Formula, Theory, Remark, VBO (film relative to the substrate) [eV]
"Fm-3m LiH(100) on Pm-3m RbCaF3(100), fit 2", ML-r2SCAN+rVV10 with HSE06 band edges, -, 4.69
LaOF (100) on PbS (100), ML-r2SCAN+rVV10 with HSE06 band edges, -, -2.80
HfSe2 (0001) on AuBr (001), ML-r2SCAN+rVV10 with HSE06 band edges, -, 0.02
R-3m Sr2NI(11-20) on R-3m B(11-20), ML-r2SCAN+rVV10 with HSE06 band edges, -, -1.51
SiO2 (100) (P4_12_12) on Na2PtO2 (001), ML-r2SCAN+rVV10 with HSE06 band edges, -, -3.57
F-43m GaN(111)A on P63/m Ca5P3O12F(10-11), ML-r2SCAN+rVV10 with HSE06 band edges, -, 1.81
hexagonal BN (0001) on BaS3 (001), ML-r2SCAN+rVV10 with HSE06 band edges, -, -0.09
BiSe2 (100) on rhombohedral Al2O3 (01-12), ML-r2SCAN+rVV10 with HSE06 band edges, -, 3.00
I-42d CuAlS2(101) on I-42d CuInSe2(110), ML-r2SCAN+rVV10 with HSE06 band edges, -, -0.53
Si3Ge (110) [diamond structure (100)] on SrTiO3 (100), ML-r2SCAN+rVV10 with HSE06 band edges, -, 2.75
Cmcm AgCuS(010) on Fm-3m MgSe(100), ML-r2SCAN+rVV10 with HSE06 band edges, -, 0.00
I4/mmm Bi2O2Se(112) on P-3m1 TiS2(0001), ML-r2SCAN+rVV10 with HSE06 band edges, -, -0.03
"Nd2O3 (0001) on WSe2 (0001), coincidence cell 2", ML-r2SCAN+rVV10 with HSE06 band edges, 4f levels left out, -1.60
"BaTe3 (100) on hexagonal MoS2 (0001), coincidence cell 2", ML-r2SCAN+rVV10 with HSE06 band edges, -, -0.14
BaO2 (001) on SrCO3 (101), ML-r2SCAN+rVV10 with HSE06 band edges, -, 1.40
trigonal La2O3 (0001) on KMgF3 (110), ML-r2SCAN+rVV10 with HSE06 band edges, -, 3.73
Sr2GeSe4 (010) on SiC2N4 (110), ML-r2SCAN+rVV10 with HSE06 band edges, -, 1.67
RbBr (100) on LaCuO2 (01-12), ML-r2SCAN+rVV10 with HSE06 band edges, -, -1.55
c-BN (100) on AlGaN2 (010) [wurtzite (10-10)], ML-r2SCAN+rVV10 with HSE06 band edges, -, 0.85
Pnma Ca2Ge(011) on F-43m HfPdSn(110), ML-r2SCAN+rVV10 with HSE06 band edges, -, 0.04
WSe2 (0001) on LaVO4 (010), ML-r2SCAN+rVV10 with HSE06 band edges, -, 3.07
SnSe2 (0001) on BaAgP (0001), ML-r2SCAN+rVV10 with HSE06 band edges, -, -1.23
Pnnm RuSb2(110) on Cmc21 BaZnF4(010), ML-r2SCAN+rVV10 with HSE06 band edges, -, 4.45
Ag3AsS4 (110) on InTaO4 (010), ML-r2SCAN+rVV10 with HSE06 band edges, -, 1.79